Crystal; Symmetry; Case; Method; E_surf [J/m2]
MgCrCoSi2 (0 0 1) surface; P4/nmm, No. 129; -; ML-DFT (r2SCAN); 1.33
K2N (2 1 0) surface; P42/mnm, No. 136; -; ML-DFT-PBEsol; 0.11
Co4Sn3Ge3Te6; R-3; (0001) surface; ML-DFT (r2SCAN); 0.70
Ti5NbSn3; P63/mcm; (0001) surface; ML-DFT (r2SCAN); 1.69
LaPd3S4 (2 1 0) surface; Pm-3n, No. 223; -; ML-DFT (r2SCAN); 0.87
Zr3Zn2GaN; P1; (01-1) surface; ML-DFT (r2SCAN); 1.78
MoTcSi2; P21; (102) surface; ML-DFT (r2SCAN); 2.38
ordered MnAs0.75P0.25 (0 0 1) surface; Pmm2, No. 25; -; ML-DFT (r2SCAN); 0.87
Co3Ni3P2S (11-20) surface; P-62m, No. 189; -; ML-DFT (r2SCAN); 1.46
Sr2SbPaO6; P21/c; (010) surface; ML-DFT (r2SCAN); 0.66
Cs6Ta5ReOBr4F30; P1; (13-1) surface; ML-r2SCAN+rVV10; 0.16
TiV4Al (1 0 0) surface; Cmmm, No. 65; -; ML-DFT (r2SCAN); 2.22
Ac4C2Se3O2 (0 1 1) surface; P1, No. 1; -; ML-DFT (r2SCAN); 0.63
CaBeO2 (10-12) surface; P3121, No. 152; -; ML-DFT (r2SCAN); 1.40
Ca3Ag2Bi (11-20) surface; P-3m1, No. 164; -; ML-r2SCAN+rVV10; 0.72
WNi3 (0 1 2) surface; Immm, No. 71; -; ML-DFT-PBEsol; 2.99